Output of a DFT surrogate for known or invented materials (not first-principles results).

Ta$_3$O$_2$P [No. 194] was studied in ML-DFT (r2SCAN), where its binding energy per atom relative to free atoms (SOC included) equals 6.96 eV/atom.

Within ML-DFT (r2SCAN), Ag$_3$HfBr$_2$Cl$_6$ [No. 12] is found to have a binding energy per atom relative to free atoms (SOC included) of 3.23 eV/atom.

Rh2AuSb [Fm-3m] was studied in ML-DFT (r2SCAN), where its binding energy per atom relative to free atoms (SOC included) equals 4.34 eV/atom.

Within ML-DFT (r2SCAN), Sc$_3$MnIn$_4$GaBi [No. 160] is found to have a binding energy per atom relative to free atoms (SOC included) of 3.30 eV/atom.